1. LiInMo3O8 (P3m1), Ta on Mo's site, in the growth that favours it most: ML-r²SCAN with HSE06 band edges (remark: further charges may be stable) formation energy with the Fermi level at midgap 1.0 eV
2. Sc3GaO6 (R-3, rhombohedral), As_{O}, growth conditions giving the lowest defect formation energy: ML-r²SCAN with HSE06 band edges (remark: further charges may be stable) formation energy with the Fermi level at midgap 4.9 eV
3. KAgSe4 (P212121, orthorhombic), N_{Se}, growth conditions giving the lowest defect formation energy: ML-r²SCAN+rVV10 with HSE06 band edges (remark: further charges may be stable) formation energy with the Fermi level at midgap 3.3 eV
4. GeSi8C9 (P3m1, trigonal), H_{i}: an ML model of the study of a defect (r²SCAN+rVV10, against HSE06's band edges) (remark: further charges may be stable) E_form (mid-gap Fermi level, growth conditions favoring the defect) 2.9 eV
5. AlP (F-43m, cubic), vanadium incorporated on the Al sublattice, growth conditions giving the lowest defect formation energy: ML-r²SCAN with HSE06 band edges (remark: further charges may be stable) formation energy with the Fermi level at midgap 1.6 eV
6. Ag2ZnSiTe2S2 (C2, monoclinic), Li_{Zn}, growth conditions giving the lowest defect formation energy: ML-r²SCAN with HSE06 band edges (remark: further charges may be stable) formation energy with the Fermi level at midgap -0.1 eV
7. CdS (P63mc, hexagonal), O_{S}, growth conditions giving the lowest defect formation energy: ML-r²SCAN+rVV10 with HSE06 band edges (remark: further charges may be stable) formation energy with the Fermi level at midgap 0.6 eV
8. CuCdAlTe3 (Cm, monoclinic), Ti_{Al}, growth conditions giving the lowest defect formation energy: ML-r²SCAN+rVV10 with HSE06 band edges (remark: further charges may be stable) formation energy with the Fermi level at midgap 1.0 eV